# Neural-network predictions for real and hypothetical materials (not simulated directly)

[ML-r²SCAN and HSE06] ytterbium digermanate (space group Fd-3m): IR intensity of the most intense mode = 3850 km/mol
[ML-r²SCAN+rVV10] ScBO3(10-14) (R-3c)/SiC(110) (F-43m): smallest cross-interface atomic separation = 1.70 Å